Exercise 4. Use the fact that the ML-estimated band-gap energy of Zn3ErCl9 is 6.3 eV.
Exercise 4. Use the fact that the ML-estimated static permittivity of Tl3AsO3 is 24.3.
Exercise 4. Use the fact that the ML-estimated effective electron mass of Cd1.035In1.7Sn0.15Hg0.115O4 is 0.22 m₀.
Exercise 4. Use the fact that the ML-estimated lattice constant a of BaFe2CoS5 (I4/mcm) is 8.24 ångströms.
Exercise 4. Use the fact that the ML-estimated bulk modulus B of ErAsRh is 140 gigapascals.
Exercise 4. Use the fact that the ML-estimated modulus of elasticity of Hf0.56Nb0.44B2 is 570 GPa.
Exercise 4. Use the fact that the ML-estimated formation enthalpy of NaCO3 is -1.61 eV per atom.
Exercise 4. Use the fact that the ML-estimated Debye θ of AuLi2Ba5 is 110 K.